Machine-learning estimates, not calculations

{"compound": "cubic Laves phase LuIr2(100)/tetragonal YSi2(001)", "method": "ML-estimated r²SCAN+rVV10", "ideal work of separation [J m⁻²]": 4}
{"compound": "orthorhombic NiGe(011)/cubic Na2Se(111)", "method": "ML-estimated r²SCAN+rVV10", "remark": "this method failed a lab check: work of separation", "ideal work of separation [J m⁻²]": 0.5}
{"compound": "P6422 TaSi2(0001) on P4/nmm Ta2Se(001)", "method": "ML-estimated r²SCAN+rVV10", "ideal work of separation [J m⁻²]": 0.9}
{"compound": "face-centered cubic Al(111)/tetragonal CrO2(110)", "method": "ML-estimated r²SCAN+rVV10", "ideal work of separation [J m⁻²]": 2.7}
{"compound": "cubic V3Ge(100)/WC-type ZrTe(10-10)", "method": "ML-estimated r²SCAN+rVV10", "ideal work of separation [J m⁻²]": 1.5}
{"compound": "cubic BaNbO3(100)/cubic Pd3Sn(100)", "method": "ML-estimated r²SCAN+rVV10", "ideal work of separation [J m⁻²]": 2.7}
{"compound": "AlB2-type ThNi2(0001)/tetragonal AgLaOS(001)", "method": "ML-estimated r²SCAN+rVV10", "remark": "this method failed a lab check: work of separation", "ideal work of separation [J m⁻²]": 2.3}
{"compound": "face-centered cubic Th(111)/orthorhombic InS(101)", "method": "ML-estimated r²SCAN+rVV10", "remark": "this method failed a lab check: work of separation", "ideal work of separation [J m⁻²]": 2.1}
{"compound": "trigonal AgScSe2(0001)/hexagonal CuScO2(10-10)", "method": "ML-estimated r²SCAN+rVV10", "ideal work of separation [J m⁻²]": 0.6}
{"compound": "tetragonal Cu2CdSnS4(001)/tetragonal BaWO4(001)", "method": "ML-estimated r²SCAN+rVV10", "ideal work of separation [J m⁻²]": 0.5}
{"compound": "A15 Nb3Te(110)/rhombohedral LaAlO3(11-20)", "method": "ML-estimated r²SCAN+rVV10", "remark": "this method failed a lab check: work of separation", "ideal work of separation [J m⁻²]": 2.3}
{"compound": "Cmcm YGe3(010) on Fm-3m HoS(100)", "method": "ML-estimated r²SCAN+rVV10", "ideal work of separation [J m⁻²]": 2.3}
{"compound": "orthorhombic InI(111)/tetragonal CdSiAs2(110)", "method": "ML-estimated r²SCAN+rVV10", "ideal work of separation [J m⁻²]": 0.5}
{"compound": "tetragonal TiAl(101)/L12-ordered CuAu3(111)", "method": "ML-estimated r²SCAN+rVV10", "ideal work of separation [J m⁻²]": 3.5}
{"compound": "cubic Mo3Ga(110)/cubic ZrRh3(111)", "method": "ML-estimated r²SCAN+rVV10", "ideal work of separation [J m⁻²]": 4.5}
{"compound": "tetragonal TiAlN2(110) [rock salt (100)]/cubic LaCd(110)", "method": "ML-estimated r²SCAN+rVV10", "ideal work of separation [J m⁻²]": 1.4}